# Output of a DFT surrogate

Within ML-r2SCAN+rVV10 with HSE06 band edges, RbDyS2(10-11)/hexagonal MoTe2(0001) (remark: 4f levels left out) is found to have a valence offset (film less substrate) of -0.50 eV.
SnF4(001)/RuAl2(001) was studied in ML-r2SCAN+rVV10 with HSE06 band edges, where its valence offset (film less substrate) equals -5.57 eV.
Within ML-r2SCAN+rVV10 with HSE06 band edges, P-4m2 HgCdTe2(100) [zincblende (110)] on R-3c TeO3(01-12) is found to have a valence offset (film less substrate) of 2.80 eV.
SrMg2Sb2(0001)/CdAs2O6(10-10) was studied in ML-r2SCAN+rVV10 with HSE06 band edges, where its valence offset (film less substrate) equals 4.01 eV.
HfSiO4(100)/Si(111), lattice match 3 was studied in ML-r2SCAN+rVV10 with HSE06 band edges, where its valence offset (film less substrate) equals -4.82 eV.
F-43m CdSe(110) on I4/mmm OsAl2(001) was studied in ML-r2SCAN+rVV10 with HSE06 band edges, where its valence offset (film less substrate) equals -0.88 eV.
R-3m GeSb2Te4(0001) on P31c Ge3N4(10-10) was studied in ML-r2SCAN+rVV10 with HSE06 band edges, where its valence offset (film less substrate) equals 1.34 eV.
I222 Ag2BaSnSe4(010) on F-43m AlSb(110) was studied in ML-r2SCAN+rVV10 with HSE06 band edges, where its valence offset (film less substrate) equals 0.30 eV.
AlAs(110)/NdN(100), lattice match 2 was studied in ML-r2SCAN+rVV10 with HSE06 band edges (remark: 4f levels left out), where its valence offset (film less substrate) equals 0.11 eV.
BiOBr(001)/LaSF(001), lattice match 2 was studied in ML-r2SCAN+rVV10 with HSE06 band edges, where its valence offset (film less substrate) equals -1.07 eV.
Within ML-r2SCAN+rVV10 with HSE06 band edges, InSb(110)/CuGaS2(110) is found to have a valence offset (film less substrate) of 0.77 eV.
MnTiO3(01-12)/trigonal SiO2(01-11) was studied in ML-r2SCAN+rVV10 with HSE06 band edges, where its valence offset (film less substrate) equals 2.70 eV.
Ag2BaSnS4(100)/GdAlO3(001) was studied in ML-r2SCAN+rVV10 with HSE06 band edges (remark: 4f levels left out), where its valence offset (film less substrate) equals 3.00 eV.
Within ML-r2SCAN+rVV10 with HSE06 band edges, Cu2ZnSnSe4(100)/BeO(10-10) is found to have a valence offset (film less substrate) of 2.83 eV.
Within ML-r2SCAN+rVV10 with HSE06 band edges, Xe(110)/CuRhO2(01-12) is found to have a valence offset (film less substrate) of -2.82 eV.
Ba3P4(110)/cubic ZnS(110) was studied in ML-r2SCAN+rVV10 with HSE06 band edges, where its valence offset (film less substrate) equals 1.79 eV.